Machine-learning estimates, not calculations

Task: estimate the ML-HSE06 result for the Mo–Ag complex (Mo(In)–Ag(In)) in bixbyite In₂O₃ (Ia3̄, cubic).
Answer: binding energy for Ag(In)⁻ + Mo(In)³⁺ ⇌ (Ag(In)-Mo(In))²⁺ (isolated defects minus complex) 1.56 eV

Q: What does surrogate HSE06 give for Ga on Ge's site next to Sb on Ge's site in diamond-cubic Ge (Fd-3m)?
A: The binding energy for Ga(Ge)⁻ + Sb(Ge)⁺ ⇌ (Ga(Ge)-Sb(Ge))⁰ (isolated defects minus complex) is 0.44 eV.

Task: estimate the ML-predicted HSE06 result for the vacancy–Te complex (Vac(Ge)–Te(O)) in rutile GeO₂ (P4₂/mnm, tetragonal).
Answer: binding energy for neutral pair from neutral constituents (isolated defects minus complex) 5.89 eV

Task: estimate the ML-predicted HSE06 result for the Sc–Co complex (Sc(C)–Co(C)) in diamond (C).
Answer: binding energy for Co(C)⁰ + Sc(C)⁰ ⇌ (Co(C)-Sc(C))⁰ (isolated defects minus complex) 3.57 eV

Q: What does estimated HSE06 give for the Y–Te complex (Y(Zr)–Te(O)) in ZrSiO₄ (I4₁/amd, tetragonal)?
A: The binding energy for neutral pair from neutral constituents (isolated defects minus complex) is 2.11 eV.

Q: What does ML-predicted r2SCAN give for C migration by the interstitial mechanism in SiO2 (P3221) (α-quartz, charge -2)?
A: The migration barrier is 1.98 eV.

Q: What does estimated HSE06 give for the Sr–Re complex (Sr(W)–Re(W)) in tungstenite (WS₂) (P6₃/mmc, hexagonal)?
A: The binding energy for Re(W)⁺ + Sr(W)⁻ ⇌ (Re(W)-Sr(W))⁰ (isolated defects minus complex) is 0.79 eV.

Q: What does ML-HSE06 give for Si on Sn's site next to a vacancy of O in rutile SnO2 (P42/mnm)?
A: The binding energy for Si(Sn)⁰ + Vac(O)⁺ ⇌ (Si(Sn)-Vac(O))⁺ (isolated defects minus complex) is 0.46 eV.